{"formula": "CH8BLiN2O", "sg": "C2/c", "xc": "ML-r²SCAN", "predicted energy band gap [eV]": 5.84}
{"formula": "melt-quenched amorphous Si0.89La0.11O1.25N0.46", "xc": "ML-r²SCAN", "remark": "a learned potential made the glass", "energy of formation per atom [eV/atom]": -2.42}
{"formula": "Ba3Fe2Pd6", "sg": "P-62m", "xc": "ML-r²SCAN", "electrical resistivity at 300 K [micro-ohm cm]": 48}
{"formula": "PdAs2O6", "sg": "P-31m", "case": "Vac_O^{0}, O-rich conditions", "xc": "ML-r²SCAN", "formation enthalpy [eV]": 3.58}